Estimated by a model fitted to DFT

| crystal | space group | system | functional | remark | result |
|---|---|---|---|---|---|
| SiC | - | C-site As with an adjacent C vacancy [-1], 3C | ML-predicted r2SCAN | - | hopping barrier for long-range diffusion 4.2 eV |
| θ-Al2O3 | - | complex of Sb at an Al site and a vacancy on the O site | ML-HSE06 | - | binding energy (positive if they attract) (Sb_Al(0) + v_O(0) → Sb_Al–v_O(0)) 1.83 eV |
| rutile GeO2 | P42/mnm | vacancy of O next to interstitial Cr | surrogate HSE06 | shallow levels aren't counted | thermodynamic charge transition level (+4/+3) from the valence band 1.37 eV |
| zircon-type HfSiO4 | - | As_Si substitutional defect paired with the Y-on-Si substitution at nearest-neighbour distance | ML-HSE06 | - | binding energy with the Fermi level at mid-gap 0.43 eV |
| 2H-MoS2 | - | Mg on Mo's site next to N on S's site | surrogate HSE06 | - | complex binding energy for total charge -3 -0.46 eV |
| beta-Ga2O3 | C2/m | Ge_Ga-Nb_Ga pair | ML-HSE06 | shallow levels aren't counted | transition level for +3/+2 relative to the VBM 2.48 eV |
| α-GaN | - | Al_Ga-Y_Ga complex | ML-estimated HSE06 | - | binding energy (positive if they attract) (Al_Ga(0) + Y_Ga(0) → Al_Ga–Y_Ga(0)) 0.03 eV |
| bixbyite In2O3 | - | Sn occupying one In site and the Mn-on-In substitution on neighbouring sites | estimated HSE06 | - | binding energy at E_F = the conduction band's bottom 0.02 eV |
| HfZrO4 | Pc | single Ti atom replacing Hf with a single Ta atom replacing Hf as its nearest neighbour, an ordered alloy | estimated HSE06 | - | binding energy (positive if they attract) (Ta_Hf(-1) + Ti_Hf(-1) → Ta_Hf–Ti_Hf(-2)) 0.09 eV |
| ZnSe | F-43m | interstitially diffusing As, q = +3, zinc-blende | estimated r2SCAN | - | migration barrier 1.33 eV |
| tetragonal SrTiO3 | I4/mcm | Ga_O-Mg_Sr pair | estimated HSE06 | - | binding energy of the neutral pair 0.67 eV |
| wurtzite AlN | - | substitutional Mn on the Al site with substitutional Hf on the Al site as its nearest neighbour | ML-estimated HSE06 | - | binding energy (positive if they attract) (between neutral defects) 3.4 eV |
| SnO2 | P42/mnm | Re migration by the vacancy mechanism, rutile, on Sn's site, paired with a vacancy of Sn, charge -1 | ML-predicted r2SCAN | - | migration barrier 3.87 eV |
| NiSi | Pnma | Li substituting Ni and migrating via a Ni vacancy, orthorhombic | ML-estimated r2SCAN | - | activation energy for migration 2.27 eV |
| anatase TiO2 | I41/amd | missing titanium atom beside boron on the titanium site | ML-estimated HSE06 | shallow levels aren't counted | -1/-5 level, VBM-referenced 1.97 eV |
| β-Si3N4 | - | S on N's site next to interstitial K | ML-HSE06 | - | binding energy (positive if they attract) (S_N(-1) + K_i(+1) → S_N–K_i(0)) 1.29 eV |